ML estimates for known or invented materials (not first-principles results)

SiGe3 with a Tm0.7Y0.3O0.91N0.39 overlayer by ML-r²SCAN with hybrid band edges (remark: a learned potential made the glass; this method failed a lab check; 4f levels left out) -> electron barrier 1.7 eV
4H-SiC with a Si0.6Zr0.4O1.71N0.19 overlayer by ML-r²SCAN with hybrid band edges (remark: a learned potential made the glass; this method failed a lab check) -> electron barrier 1.5 eV